Output of a DFT surrogate for real and hypothetical materials.

- K8La2Np6Ni8O31 (P2): ML-r²SCAN modulus of rigidity 57 GPa
- Ba6GeBi2O8 (P42/nmc): ML-r²SCAN modulus of rigidity 27.6 GPa